Properties predicted by machine learning (not simulated directly).

Calculations on the Sc-In-Ni-Ru compound Sc9In15Ni5Ru3 (Cmmm, #65) with ML-r²SCAN yield an energy of formation of -0.48 eV/atom.
With ML-r²SCAN, we obtain for the Y-Nb-In-Pd compound Y2Nb3In3Pd16 (C2/m, #12) an energy of formation of -0.56 eV/atom.
With ML-r²SCAN, we obtain for Sm(HCO2)3 (R3m) an energy of formation of -1.56 eV/atom.
With ML-r²SCAN, we obtain for Ta4MnCrSiMo (Pmc21) an energy of formation of -0.22 eV/atom.
With ML-r²SCAN+rVV10, we obtain for zirconium copper arsenide (ZrCu2As2) (Pnma, #62) an energy of formation of -0.55 eV/atom.
Calculations on Ta2NiO4Se2 (C2/m) with ML-r²SCAN+rVV10 yield an energy of formation of -2.05 eV/atom.
With ML-r²SCAN, we obtain for MnAlCu3Ni3Au8 (Cm, #8) an energy of formation of -0.11 eV/atom.
Calculations on strontium silver bismuth sulfide (Sr2AgBiS4) (P2/m, #10) with ML-r²SCAN+rVV10 yield an energy of formation of -1.38 eV/atom.